Predictions of a model fitted to DFT for materials that may not exist (not simulated directly):

Compound  Space group  System  Theory  Result
KCaCdAlS4  Pc  (010) surface  ML-r²SCAN  specific surface energy 0.36 J m-2
Cd₂MgTe₄Zn  I4̄2m, no. 121  -  ML-HSEsol  static dielectric constant ε_0 9.2